# Output of a DFT surrogate

compound	space group	system	functional	remark	result
half-Heusler ZrRhSb	-	substitutional Te impurity at the Sb site	ML-r2SCAN with HSE06 band edges	further charges may be stable	transition level above valence band (+1/0) 1.5 eV
Ba2RuAlO6	No. 225	at 300 K	ML-r²SCAN	-	isotopically pure lattice thermal conductivity 9 W/(m K)
amorphous GeO2-In2O3-P2O5 (molar ratio 65.8:30.2:4)	-	-	ML-r²SCAN	a learned potential made the glass	static dielectric constant 11
Os4ZnAl6Si	P21	-	ML-r²SCAN	-	bulk modulus 208 GPa
V4SiSe4	No. 55	-	ML-r2SCAN+rVV10	-	shear modulus 21 GPa
SrCa2	No. 74	(110) face	ML-r²SCAN	-	work function 2.7 eV
bcc Nb	-	dilute W impurity	ML-r²SCAN	-	heat of solution from its element 0.0 eV
amorphous Te71Sb17In12	-	-	ML-r²SCAN	a learned potential made the glass	static dielectric constant 38
amorphous Al2O3-SiO2-B2O3 (molar ratio 31.5:63:5.5)	-	-	ML-r2SCAN+rVV10	a learned potential made the glass	density 2.5 g/cm³
CrFeRuAl	No. 216	(331) face	ML-r²SCAN	-	surface energy 2.5 J/m2
ErCsS2	No. 62	substitutional Hg impurity at the Er site	ML-HSE	further charges may be stable; 4f levels left out	transition level above valence band (0/-1) 0.8 eV
SrVFeNi5B3	No. 14	-	ML-r²SCAN	-	shear modulus 76 GPa
ZrTiTe4	No. 109	-	ML-r2SCAN, quasi-harmonic to first order	-	mean linear thermal expansion at 300 K by r2SCAN 17 10⁻⁶/K
Ni(111)/rhombohedral trifluoride-type AlF3(01−12) stack	-	-	ML-r2SCAN+rVV10 with HSE06 band edges	-	electron barrier 2.2 eV
CdCoMo3O11	P-1	(001) surface	ML-r²SCAN	-	ionization energy 7.1 eV
Co3PtAs8	No. 148	-	ML-r²SCAN	-	energy of formation -0.3 eV/atom
K2(NO2)(NO3)	P212121	-	ML-r²SCAN	without LO-TO splitting	top optical phonon 1473 cm-1
Ba5Mn2Zn5Br2F22	No. 2	-	ML-r2SCAN+U	-	hole mass 14 m_e
ScNb3O6	No. 193	-	ML-r²SCAN	-	energy of formation -2.9 eV/atom
crystalline HfTa deposited on a-HfO2	-	-	ML-r²SCAN	a learned potential made the glass	unrelaxed work of separation 3.7 J/m²
BeCrCo2As2O12	P-1	-	ML-HSE	-	electronic permittivity 5.6
stack of two TaCoS4 monolayers	-	-	ML-r2SCAN+rVV10	this method failed a lab check	work of separation 0.34 J/m²
CaMg2V2O8	No. 146	-	ML-r²SCAN	-	hole mass 7 m_e
CsSr7Ge3F3	No. 62	-	ML-r²SCAN	-	energy of formation -1.7 eV/atom